Predictions of a model fitted to DFT for known or invented materials (not simulated directly):

| Compound | Symmetry | Method | Remark | Result |
|---|---|---|---|---|
| amorphous YAlSiOxNy (Y:Al:Si = 54:25:21, O:N = 61:39) | - | ML-r2SCAN+rVV10 | a learned potential made the glass | tensile modulus 125 GPa |
| Sc₂GeSe₂(102) surface | P4/nmm | ML-DFT (PBEsol) | - | specific surface energy 0.65 J m⁻² |
| SrNiAs₂ | Pnma | ML-r2SCAN meta-GGA | - | B_0 67 GPa |
| CuSbS₂ (001)/PtSi (100) | - | ML-r2SCAN+rVV10 | this method failed a lab check | work of separation W_sep 1.33 J m⁻² |
| Cu(001) on Hf-ended SrHfO3(010) (orthorhombic perovskite structure) | - | ML-r2SCAN+rVV10 | this method failed a lab check | work of separation W_sep 1.29 J m⁻² |
| film of MgZr on amorphous ZrO₂ | - | ML-r2SCAN meta-GGA | a learned potential made the glass; this method failed a lab check | effective workfunction Φ_eff 3.57 eV |
| K₃Ti₃Cu₂Cl₁₆ | Ccce | ML-r2SCAN+rVV10 | - | E_form -1.80 eV/atom |
| amorphous Ba₀.₅₆Ti₀.₂₂P₀.₂₂O₁.₅₅ | - | ML-r2SCAN with HSE06's shift | a learned potential made the glass; this method failed a lab check | predicted optical band gap E_g from the Tauc plot 4.80 eV |